Surrogate-model predictions

NdMg2(110) (Fd-3m) on Pt(100) (Fm-3m) was studied in estimated r²SCAN+rVV10, where its ideal work of separation equals 4.54 J/m^2.
Within estimated r²SCAN+rVV10, BaPd(010) (Cmcm) on NiSb2(010) (Pnnm) is found to have an ideal work of separation of 1.43 J/m^2.
CoSi2(111) (Fm-3m) on LuMg(100) (Pm-3m) was studied in estimated r²SCAN+rVV10, where its ideal work of separation equals 3.55 J/m^2.
Si(110) (Fd-3m) on Ca3WO6(001) (P21/c) was studied in estimated r²SCAN+rVV10, where its ideal work of separation equals 1.61 J/m^2.
Within estimated r²SCAN+rVV10, the TiAl(101)/ZnF2(110) (rutile type) interface (remark: this method failed a lab check: a work of adhesion's change between two substrates) is found to have an ideal work of separation of 1.17 J/m^2.
TiN(100) (Fm-3m) on Gd2O3(110) (Ia-3) was studied in estimated r²SCAN+rVV10 (remark: this method failed a lab check: work of separation), where its ideal work of separation equals 1.53 J/m^2.
Within estimated r²SCAN+rVV10, Ba3SnO(100) (Pm-3m) on CoS2(100) (Pa-3) is found to have an ideal work of separation of 2.05 J/m^2.
Within estimated r²SCAN+rVV10, Pd4Se(100) (P-421c) on GaN(110) (F-43m) (remark: this method failed a lab check: work of separation) is found to have an ideal work of separation of 2.34 J/m^2.
Within estimated r²SCAN+rVV10, CoB(001) (Pnma) on InF3(0001) (R-3c) (remark: this method failed a lab check: work of separation) is found to have an ideal work of separation of 1.29 J/m^2.
Ba5Nb4O15(0001) (P-3m1) on K2SiF6(111) (Fm-3m) was studied in estimated r²SCAN+rVV10, where its ideal work of separation equals 0.83 J/m^2.
Fd-3m TiW(111) [bcc (111)] on Fm-3m Pb(111) was studied in estimated r²SCAN+rVV10, where its ideal work of separation equals 2.43 J/m^2.
CuAlTe2(110) (I-42d) on K2Te(110) (Fm-3m) was studied in estimated r²SCAN+rVV10, where its ideal work of separation equals 0.5 J/m^2.
ZrN(100) (Fm-3m) on Ni3Se2(01-12) (R32) was studied in estimated r²SCAN+rVV10, where its ideal work of separation equals 1.17 J/m^2.
RuO2(110) (P42/mnm) on LaSe(100) (Fm-3m) was studied in estimated r²SCAN+rVV10, where its ideal work of separation equals 3.45 J/m^2.
Rh2P(111) (Fm-3m) on Co2B(101) (I4/mcm) was studied in estimated r²SCAN+rVV10, where its ideal work of separation equals 3.21 J/m^2.
RuAl(100) (Pm-3m) on LaZn(100) (Pm-3m) was studied in estimated r²SCAN+rVV10, where its ideal work of separation equals 4.47 J/m^2.